Machine-learning estimates, not calculations

CuAu-I ordered InGaAs2 (P-4m2), nearest-neighbor pair of Sn replacing an In atom and Na in place of one Ga atom, an ordered alloy
functional: ML-estimated HSE06
remark: shallow levels aren't counted
ε(0/-1) measured down from the conduction band edge: 0.61 eV

fluorite CeO2, nearest-neighbor pair of a Hf_Ce substitution and arsenic at an oxygen site
functional: ML-HSE06
remark: shallow levels aren't counted
transition level below conduction band (+5/+3): 1.99 eV